crystal, space group, case, theory, remark, result
glassy (Al₂O₃)₀.₃₅₁(SiO₂)₀.₃₃₈(HfO₂)₀.₃₁₁, -, -, ML-r2SCAN+rVV10, a learned potential made the glass, formation energy per atom -3.26 eV per atom
(112̄0) Sc2 Zn17 surface, No. 166, -, ML-PBEsol, -, E_surf 1.28 J m⁻²
Br4 Ga1 In3 S4, No. 4, -, ML-HSE06, -, estimated E_gap 3.03 eV
Ge4 Mg3 S1 Sr9 Te7, No. 6, -, ML-r2SCAN, -, estimated E_gap 0.42 eV
Bi2 Mg4 O1, No. 139, -, ML-r2SCAN+rVV10, -, hole effective mass mp* 0.319 m₀
Co1 Ga1 La3, No. 123, -, ML-r2SCAN, -, plasma frequency 3.73 eV
"crystalline Zr₃Mg/HfO₂ gate stack, with 7 O/nm² at the interface", -, -, ML-r2SCAN, a learned potential made the glass; this method failed a lab check, effective work function 3.48 eV
amorphous Co59B27Al14, -, -, ML-r2SCAN, a learned potential made the glass, formation energy per atom -0.09 eV per atom
glassy (Al₂O₃)₀.₃₁₃(SiO₂)₀.₄₇₃(Y₂O₃)₀.₂₁₄, -, -, ML-r2SCAN+rVV10, a learned potential made the glass, Young modulus 105 GPa
C1 N1 Pd1 Sc1, No. 139, -, ML-PBEsol, -, bulk modulus B 185 GPa
Si0.0625Ge0.9375/Si0.03125Ge0.96875 on Sn(001), -, -, ML-HSE06 with spin–orbit coupling, this method failed a lab check, ΔEv (Si₀.₀₆₂₅Ge₀.₉₃₇₅ relative to Si₀.₀₃₁₂₅Ge₀.₉₆₈₇₅) 0.00 eV
Au2 Ba1 S4 Sn1, No. 20, aluminum replacing tin (AlSn), ML-r2SCAN+rVV10 with HSE06 band edges, further charges may be stable, acceptor ionization energy (0/−) 0.03 eV
Zr5Si2Bi, I4/mcm, (213) surface, ML-r2SCAN, -, H adsorption energy (r2SCAN) -1.38 eV
Cr4 Ga2 Mn6 Zr1, No. 191, -, ML-r2SCAN, -, estimated E_gap 0.00 eV
In₀.₁₈₇₅Ga₀.₈₁₂₅As₀.₇₅P₀.₂₅/AlP₀.₈₇₅As₀.₁₂₅ grown on InP(110), -, -, ML-HSE06 with spin–orbit coupling, this method failed a lab check, ΔEc (AlAs₀.₁₂₅P₀.₈₇₅ relative to In₀.₁₈₇₅Ga₀.₈₁₂₅As₀.₇₅P₀.₂₅) 0.29 eV
Ga₀.₂₅In₀.₇₅As/AlP grown on In₀.₈₇₅Al₀.₁₂₅As(001), -, -, ML-HSE06 with spin–orbit coupling, this method failed a lab check, ΔEc (AlP relative to In₀.₇₅Ga₀.₂₅As) 0.45 eV
Hf5Mn5Cd3In2, P-6, -, ML-r2SCAN, -, plasma frequency 2.34 eV
Al1 Ga1 O3, No. 33, magnesium replacing aluminum (MgAl), ML-HSE06, further charges may be stable, acceptor ionization energy (0/−) 1.12 eV
MnCoAs2, Pmc21, -, ML-r2SCAN, -, plasma frequency 2.42 eV
glassy (HfO₂)₀.₄₉₁(La₂O₃)₀.₁₇(TiO₂)₀.₃₃₉, -, -, ML-r2SCAN with HSE06's shift, a learned potential made the glass; this method failed a lab check, estimated Tauc band gap 4.50 eV
"largely disordered Zr₃Ni/Al₂O₃ gate stack, with 4.5 O/nm² at the interface", -, -, ML-r2SCAN, a learned potential made the glass; this method failed a lab check, effective work function 3.55 eV
6H-SiC (0001)/La₃Sn₇ interface, -, -, ML-r2SCAN, -, energy per unit interface area 1.53 J m⁻²
O12 Te4 W1 Zn2, No. 15, -, ML-r2SCAN, -, hole effective mass mp* 6.4 m₀
Am2Sn2O7, Ima2, -, ML-r2SCAN, -, hole effective mass mp* 10.1 m₀